Predictions of a model fitted to DFT for materials that may not exist (not first-principles results):

Crystal; Symmetry; Functional; Spectral position of the reflectivity minimum [nm]
TaPd3In2; Cmmm; ML-r2SCAN; 457
BaCo2In; P63/mmc; ML-r2SCAN; 499
ordered Hf0.5Zr0.5Pd; Cmcm; ML-r2SCAN; 400
HoCuB; P63/mmc; ML-r2SCAN; 424
YMgIr4; C2/m; ML-r2SCAN; 571
Mn4Nb3Zn22Ni2Ru; C2/m; ML-r2SCAN; 465
HfRh; Pm-3m; ML-r2SCAN; 504
Zn4LiSb; F-43m; ML-r2SCAN; 516
W6Mn6C; Fd-3m; ML-r2SCAN; 465
Sc2ZrAu4Zn; R-3m; ML-r2SCAN; 457
LaSn2Ga2; P4/nmm; ML-r2SCAN; 490
CuPd2Si6; P-3m1; ML-r2SCAN; 581
Ni2Cu10AgAu11; P4/mmm; ML-r2SCAN; 467
Sr2Zr2Ga9Ge2Rh9; Pm; ML-r2SCAN; 556
Se2CuAl2; C2/c; ML-r2SCAN; 572
Ca2ZnSc3; Pmm2; ML-r2SCAN; 470
La6AgGe2Se6S; P4mm; ML-r2SCAN; 584
Ba2CuN2; I4/mmm; ML-r2SCAN; 561
Ni2MgSn; Fm-3m; ML-r2SCAN; 588
BaFeCuC; P4/nmm; ML-r2SCAN; 470
MgVB4; P6/mmm; ML-r2SCAN; 467
Sc6Fe15Mo4W5; F-43m; ML-r2SCAN; 480
Co2Si3; P-3m1; ML-r2SCAN; 500
Ta4Zn3Ir; P4/mmm; ML-r2SCAN; 459